Estimated by a model fitted to DFT

When a complex of Nb substituting for Hf and a single Li interstitial at nearest-neighbour separation in m-HfO2 is calculated with ML-estimated HSE06, the fixed-charge binding energy for Nb_Hf(0) + Li_i(+1) → Nb_Hf–Li_i(+1) is 0.18 eV.

We ran estimated HSE06 on Sr in place of one Mo atom beside a Ba atom occupying a Mo site in bulk 2H-MoS2 and found that its Fermi-level-dependent binding energy at the valence band's top is 2.01 eV.

When the Ca_B-Cu_i pair in BN (F-43m) is calculated with estimated HSE06, the complex binding energy with E_F at the valence band's top is 0.95 eV.

We ran ML-predicted HSE06 on Se at a site normally held by O with P at a site normally held by Ge as its nearest neighbour in α-quartz GeO2 and found that its reaction energy gain for P_Ge(+1) + Se_O(+2) → P_Ge–Se_O(+3) is -1.37 eV.

We ran surrogate HSE06 on the Ba_Al-Zn_Al complex in wurtzite AlN (P63mc) and found that its equilibrium binding energy at the valence band's top is 0.4 eV.

When the C_Ga-Hf_Ga complex in wurtzite GaN is calculated with ML-predicted HSE06, the binding energy with the Fermi level at mid-gap is 0.04 eV.

We ran surrogate HSE06 on the F_O-Mg_Ga complex in InGaZnO4 (P2/m) (an ordered alloy) and found that its binding energy (positive if they attract) (Fermi level at mid-gap) is 0.69 eV.

We ran ML-HSE06 on the Si_B-Na_i pair in zinc-blende BAs and found that its energy lowering upon pairing, Si_B(+1) + Na_i(+1) + 2 e⁻ → Si_B–Na_i(0) is 0.05 eV.

When Be on the Y sublattice directly beside a single Hf atom replacing Y in bixbyite Y2O3 is calculated with ML-predicted HSE06, the pair binding energy for a Fermi level at the conduction band's bottom is 0.26 eV.

When a complex of Zr at a Sn site and substitutional Zr on the Sn sublattice in litharge-type SnO is calculated with ML-HSE06, the binding energy (Fermi level at mid-gap) is 0.08 eV.

When substitutional Ba on the Zn site adjacent to a single Zn interstitial in wurtzite ZnO (P63mc) is calculated with ML-estimated HSE06, the reaction energy gain for Ba_Zn(0) + Zn_i(+2) → Ba_Zn–Zn_i(+2) is 0.39 eV.

We ran surrogate HSE06 on the As_Zr substitutional defect and C substituting for O on neighbouring sites in monoclinic ZrO2 (P21/c) and found that its stabilization energy of the pair in As_Zr(-3) + C_O(-2) → As_Zr–C_O(-5) is -0.64 eV.

We ran ML-estimated HSE06 on the Y_Ga-Zr_Ga complex in GaSb-I and found that its binding energy (positive if they attract) (Y_Ga(0) + Zr_Ga(+1) → Y_Ga–Zr_Ga(+1)) is 0.02 eV.

When a complex of C in place of one O atom and Ni substituting for Al in α-Al2O3 (R-3c) is calculated with ML-estimated HSE06, the binding energy (positive if they attract) (between neutral defects) is 2.76 eV.

We ran surrogate HSE06 on the Ti_Ga-K_i pair in In0.5Ga0.5As, with In and Ga in alternate (001) planes (the real alloy is mostly random) and found that its binding energy (positive if they attract) (between neutral defects) is -0.23 eV.

We ran ML-estimated HSE06 on one As atom in place of a host Si atom adjacent to the Au_Si substitutional defect in 4H-SiC and found that its energy lowering upon pairing, As_Si(+1) + Au_Si(-2) → As_Si–Au_Si(-1) is 0.96 eV.